AgZr$_2$(VO$_4$)$_3$ (R$\bar{3}$c) / ML-DFT-r2SCAN / electronic part of the relative permittivity (ε$_{el}$) 4.20
Rb14V10O5F45 (Pc) / ML-r2SCAN+U and HSE06 / electronic part of the relative permittivity (ε$_{el}$) 2.28
ordered MgSn$_{0.5}$Si$_{0.5}$P$_2$ (I$\bar{4}$) / ML-DFT-HSE06 / electronic part of the relative permittivity (ε$_{el}$) 7.69
Bi$_2$CuTiO$_6$ (P2$_1$/c) / ML-DFT-HSE06 / electronic part of the relative permittivity (ε$_{el}$) 6.32
LaLiOS (P4/nmm) / ML-DFT-HSE06 / electronic part of the relative permittivity (ε$_{el}$) 4.52
ScCo(PO$_4$)$_2$ (R$\bar{3}$) / ML-r2SCAN+U and HSE06 / electronic part of the relative permittivity (ε$_{el}$) 3.91
KGaCO$_4$ (P1) / ML-HSE06, on the structure from r2SCAN / optical dielectric constant ε$_∞$ calculated with HSE06 2.36
Rb$_2$PtC$_2$ (P$\bar{3}$m1) / ML-DFT-r2SCAN / electronic part of the relative permittivity (ε$_{el}$) 6.08
Cr$_2$Bi$_3$BO$_9$ (C2/m) / ML-DFT-r2SCAN / electronic part of the relative permittivity (ε$_{el}$) 6.20
Ca$_2$Y$_3$Sn$_2$SbS$_{12}$ (C2/c) / ML-DFT-r2SCAN / r2SCAN electronic dielectric constant 6.33
SnIn$_2$O$_4$ (Fd$\bar{3}$m) / ML-r2SCAN+U and HSE06 / electronic part of the relative permittivity (ε$_{el}$) 4.66
Ca2Al2SiO7 (Cc) / ML-DFT-HSE06 / electronic part of the relative permittivity (ε$_{el}$) 2.70
KNpO$_2$(GeO$_3$) (Pmn2$_1$) / ML-DFT-HSE06 / electronic part of the relative permittivity (ε$_{el}$) 3.11
Cu$_3$NbTe$_3$Se (R3m) / ML-DFT-HSE06 / electronic part of the relative permittivity (ε$_{el}$) 7.90
ordered Rb$_{0.5}$Li$_{0.5}$ScO$_2$ (P6$_3$/mmc) / ML-DFT-HSE06 / electronic part of the relative permittivity (ε$_{el}$) 3.51
Ni2NbO5 (Iba2) / ML-r2SCAN+U and HSE06 / electronic part of the relative permittivity (ε$_{el}$) 5.38